{"compound": "Hf3CuSi6Ni7Sn6", "space_group": "C2/c, no. 15", "method": "ML-r2SCAN", "N(EF) [per eV per atom]": 0.28}